{"compound": "orthorhombic ZrZnAsN", "space_group": "Pmmn, No. 59", "method": "ML-HSE06", "ε_inf": 11.7}
{"compound": "SrSb3Mn2Cr2O12", "space_group": "C2", "method": "ML-HSE06", "ε_inf": 4.37}
{"compound": "Li3Be3Cu3SiGe2O12", "space_group": "P-1", "method": "ML-r²SCAN", "r2SCAN electronic dielectric constant": 3.67}
{"compound": "rhombohedral RbNaPbTiO4", "space_group": "R3, No. 146", "method": "ML-HSE06", "ε_inf": 3.27}
{"compound": "cubic Rb2PdCl6", "space_group": "Fm-3m, No. 225", "method": "ML-HSE06", "ε_inf": 3.43}
{"compound": "rhombohedral Ba3Tl4S9", "space_group": "R32, No. 155", "method": "ML-HSE06, on the structure from r²SCAN", "high-frequency dielectric constant (HSE06)": 6.23}
{"compound": "Cs3Dy2Cl9", "space_group": "P-3m1", "method": "ML-HSE06", "ε_inf": 2.74}
{"compound": "tetragonal RbAlO2", "space_group": "I4_1/amd, No. 141", "method": "ML-r²SCAN", "ε_inf": 2.62}